{"formula": "RbHf2Cl9", "sg": "P2/c", "xc": "ML-GW (G₀W₀@r2SCAN)", "estimated E_g [eV]": 6.84}
{"formula": "KNaTeP7", "sg": "Pbca", "xc": "ML-HSE06", "estimated E_g [eV]": 2.32}
{"formula": "Sn4SbTe7", "sg": "P-3m1", "xc": "ML-HSE06", "estimated E_g [eV]": 0.00}
{"formula": "Sr2ThBeSiO11", "sg": "P21/c", "xc": "ML-HSE06", "estimated E_g [eV]": 4.57}